Values estimated by a neural network for materials that may not exist.

Pt2CrTi3 (space group Cmmm) / ML-r2SCAN / enthalpy of formation: -0.66 eV/atom